These calculated values have been blurred a little, so none is exact

At the approximate HSE06 level, the Ca_Hf-V_O complex in m-HfO2 shows a 0/-1 ionization level above the VBM of 3.99 eV.
At the approximate HSE06 level, the 1NN complex of substitutional La on the Zr site with substitutional Ti on the Hf site in HfZrO4 (Pc) (an ordered alloy) shows an energy of the -2/-3 transition above the valence band top of 5.01 eV.
At the approximate HSE06 level, O on C's site next to interstitial F in 4H-SiC shows a thermodynamic charge transition level (+1/0) from the valence band of 2.71 eV.
According to approximate HSE06, the nearest-neighbour pair of the Ti-on-Al substitution and Mg at a site normally held by Al in alpha-Al2O3 has a transition level above valence band (-1/-2) of 6.15 eV.